According to ML-r2SCAN, Ba2CdAu2NF9 [I-42m] (at a temperature of 300 K) has an isotopically pure lattice thermal conductivity of 0.84 W/(m K).
According to ML-r2SCAN+rVV10, the (111) face of elemental tin (Sn) [Fm-3m] has a surface energy of 0.59 J/m².
According to ML-HSE06+SOC, Mg0.125Zn0.875O/GaN on GaN(0001) (remark: this method failed a lab check) has a hole barrier from the first layer into the second of 0.00 eV.
At the ML-r2SCAN+rVV10 level, TiC (110) covered by Ag (001) (remark: this method failed a lab check) shows a work of separation of 2.37 J/m².
According to ML-r2SCAN+rVV10 with HSE06 band edges, cubic CdF2 (110) on top of tetragonal CdSnP2 (100) has a valence offset (film less substrate) of -4.11 eV.
According to ML-r2SCAN+rVV10, a (100)-oriented Hf3As2S surface [Immm] has a work function of 3.58 eV.
At the ML-r2SCAN with HSE06 band edges level, an Y_{Sr} center in SrYO(BO3) [Pnma] (at the allowed chemical potentials that minimize its formation energy) (remark: further charges may be stable) shows a formation energy with Fermi level in mid gap of -0.68 eV.
At the ML-r2SCAN level, a (001)-oriented Si5Ti2O14 surface [P-4n2] shows a surface energy of 0.75 J/m².